Surrogate-model predictions

At the ML-estimated HSE06 level, one Se atom in place of a host S atom next to a single S atom replacing Mo in bulk 2H-MoS2 (remark: shallow levels aren't counted) shows a E(-1/-2) − E_VBM of 1.37 eV.

At the ML-estimated HSE06 level, Na at a Zn site paired with an extra, interstitial C atom in wurtzite ZnO (remark: shallow levels aren't counted) shows a ε(0/-1) referenced to the valence band edge of 2.36 eV.

At the surrogate HSE06 level, the 1NN complex of P on the Si sublattice with a single Fe interstitial in silicon shows a E_B (neutral) of 0.01 eV.

According to ML-HSE06, the Mn_Al-Te_O pair in theta-Al2O3 (space group C2/m) (remark: shallow levels aren't counted) has a transition level above valence band (+2/+1) of 1.6 eV.

At the ML-estimated HSE06 level, the 1NN complex of the Cr interstitial with the C monovacancy in 4H-SiC (space group P63mc) shows a binding energy (positive if they attract) (v_C(+2) + Cr_i(+1) → v_C–Cr_i(+3)) of 0.62 eV.

At the ML-predicted HSE06 level, a single La atom replacing Hf and O occupying one Hf site on neighbouring sites in HfO2 (space group Pca21) shows a reaction energy gain for La_Hf(-1) + O_Hf(+1) → La_Hf–O_Hf(0) of 1.04 eV.

At the ML-predicted HSE06 level, the 1NN complex of Ca at a site normally held by Ga with the Se-on-As substitution in zinc-blende GaAs (space group F-43m) shows a neutral complex dissociation energy of 2.01 eV.

According to ML-estimated HSE06, Al on La's site next to Mg on La's site in hexagonal La2O3 (space group P-3m1) has a complex binding energy, Al_La(0) + Mg_La(-1) → Al_La–Mg_La(-1) of 0.18 eV.